{"compound": "OsB2 on F-terminated diamond(001)", "method": "ML-r2SCAN meta-GGA", "energy per unit interface area [J/m^2]": -1.85}
{"compound": "rhombohedral Cu31O16", "space_group": "R-3m", "method": "ML-HSE06 hybrid DFT", "estimated band gap [eV]": 0.05}